{"formula": "TaCu₃ intermetallic", "sg": "No. 59", "xc": "ML-DFT-r2SCAN", "interband ε2 (1 eV)": 30}